- monoclinic VOSe (space group P21/c): ML-r2SCAN+rVV10 predicted band gap 0.00 eV
- monoclinic K2Sc2HfS6 (space group C2/m): ML-HSE06 with spin-orbit coupling predicted band gap 2.54 eV
- triclinic C10H21NO7Zn (space group P-1): ML-r²SCAN hole effective mass 11.2 m_0
- Li2YGa4Ag3S10 (space group Pna21): ML-r²SCAN hole effective mass 2.07 m_0
- orthorhombic MnGe2O6 (121) (space group Pbcn): ML-r²SCAN surface energy γ 1.40 J/m^2
- Fe3Pt/AlSb(110): ML-r2SCAN with HSE06 band edges (remark: this method failed a lab check) Schottky barrier height for electrons 0.91 eV
- monoclinic Hg2Br3I (space group Pm): ML-r2SCAN+rVV10 CBM effective mass 0.36 m_0
- monoclinic WPt6Ag (space group Cm): ML-r²SCAN plasma frequency ωp 3.40 eV
- amorphous La50Zn44Hf6 oxide: ML-r2SCAN+rVV10 (remark: a learned potential made the glass) ρ 6.31 g/cm³
- amorphous Ge24Si35Sb8S33: an ML model of a learned potential ρ 3.29 g/cm³
- rhombohedral Na2HgSe2 (space group R3m): ML-DD-RSH-CAM with spin-orbit coupling predicted band gap 2.03 eV
- Hf3In/amorphous HfO2 stack: ML-r²SCAN (remark: a learned potential made the glass) rigid work of separation 2.98 J/m^2
- cubic Ni2CrSn (space group Fm-3m): ML-r²SCAN (remark: without LO-TO splitting) maximum zone-center phonon frequency (no LO-TO splitting) 211 1/cm
- I in Al at 800 K: ML-r²SCAN segregation free energy at grain boundaries (ΔF_seg) -1.76 eV
- SiGe (Ge fraction 0.78125)/SiGe (Ge fraction 0.5625) heterostructure on Si(001): ML-HSE06 with spin–orbit coupling (remark: this method failed a lab check) VBO (Si0.21875Ge0.78125 − Si0.4375Ge0.5625) 0.23 eV
- La9Ga15Fe2Sn3O44 (space group P-1): ML-r²SCAN CBM effective mass 0.42 m_0
- CaSnO3/Sr0.5Pb0.5Sn0.25Ti0.75O3 heterostructure on AgTaO3(001): an ML model of a dielectric-dependent hybrid with spin–orbit coupling (remark: this method failed a lab check) VBO (CaSnO3 − Sr0.5Pb0.5Sn0.25Ti0.75O3) -1.73 eV
- Tl3AuGa2(SO4)6 (space group P-1): ML-r2SCAN, quasi-harmonic to first order αV/3 at 300 K (r2SCAN) 17.6 ×10⁻⁶ K⁻¹
- Ru5Si3(110) grown on Y2Si2O7(110): ML-r2SCAN+rVV10 (remark: this method failed a lab check) work of separation 1.32 J/m^2
- GaAs/In0.25Ga0.75P on ZnSe(001): ML-HSE06 with spin–orbit coupling (remark: this method failed a lab check) CBO (In0.25Ga0.75P − GaAs) 0.26 eV
- trigonal Hf2GeO6 (space group P-31c), Ge–Hf antisite pair, charge: 0: ML-r²SCAN swap energy ΔE_swap for two nearby atoms 2.06 eV
- Fm-3m Co(111) on Pnnm PtGe2(110): ML-r2SCAN+rVV10 (remark: this method failed a lab check) work of separation 2.61 J/m^2
- orthorhombic Sr3CrF8 (space group Pmmm): ML-r2SCAN+U CBM effective mass 8.8 m_0
- I41md NbAs(001) on Ibam V6Si5(010): ML-r2SCAN+rVV10 (remark: this method failed a lab check) work of separation 4.41 J/m^2